All results below come from a machine-learned surrogate that estimates what the named method would give; none is a calculation or measurement. Some random noise has been added.

Result for the platinum adatom in the first coordination shell of phosphorus substituting for Se in single-layer tungsten diselenide, surrogate HSE06 hybrid DFT level, neutral-pair binding energy (positive when the pair is more stable than its separate neutral parts): 2.3 eV.
Density functional theory with surrogate HSE06 hybrid DFT puts the incremental binding energy (separate cluster and interstitial minus the combined complex, all neutral) for the defect in silicon made by adding gold at an interstitial site to a dopant-vacancy complex of composition Bi4V at 0.46 eV.
Density functional theory with surrogate r2SCAN meta-GGA puts the segregation energy (energy change on moving the dopant from inside the semiconductor to its most stable interface site) for nitrogen occupying one Si site at the interface of SiGe(110) with an overlayer of platinum (remark: an idealized interface) at about -1.4 eV.
Estimated pairing energy (neutral defects, positive means attraction) for a pair made of an oxygen-for-germanium substitution and a copper-for-silicon substitution (O_{Ge}–Cu_{Si}) in zinc-blende SiGe (No. 216, alloy in an ordered configuration) (surrogate HSE06 hybrid DFT): about 1.4 eV.
At the surrogate HSE06 hybrid DFT level, the binding energy (positive if they attract) (between neutral defects) for the Ag_Si-Sb_Ge associate in zincblende SiGe (ordered alloy phase) is about 1.52 eV.
The surrogate HSE06 hybrid DFT data give the association energy (neutral pair from neutral constituents, positive = bound) for interstitial iron paired with substitutional arsenic on the germanium site (Fe_i–As_Ge) in zincblende Si0.5Ge0.5 (ordered alloy) as 0.27 eV.
In surrogate r2SCAN meta-GGA, the interfacial dopant segregation energy associated with lanthanum on SiGe(110) with zinc on the Si sublattice at the interface (remark: an idealized interface) is -0.92 eV.
Estimated association energy (positive means attraction) for neutral pair from neutral constituents for a Ti–Ru defect pair (Ti<sub>Sc</sub>–Ru<sub>i</sub>) in cubic Sc<sub>2</sub>O<sub>3</sub> (Ia-3) (surrogate HSE06 hybrid DFT): about 0.50 eV.
For a system consisting of a single magnesium atom replacing Si at the interface between europium disilicide and silicon(110) (remark: an idealized interface), the surrogate r2SCAN meta-GGA segregation energy per dopant atom is -3.6 eV.
